Machine-learning estimates, not calculations

cubic YPt3(111) on a marcasite-type NiSb2(010) substrate
functional: estimated r2SCAN+rVV10
interfacial work of separation: 2.3 J m⁻²

fcc Au(110) on an orthorhombic CoGe2(111) substrate
functional: estimated r2SCAN+rVV10
interfacial work of separation: 2.26 J m⁻²

P42/mnm FeGa3(111) on Cmcm DyCl3(010)
functional: estimated r2SCAN+rVV10
interfacial work of separation: 0.57 J m⁻²

Ruddlesden-Popper Ba2ZrS4(001) on a rhombohedral SrZrN2(10-14) substrate
functional: estimated r2SCAN+rVV10
interfacial work of separation: 0.62 J m⁻²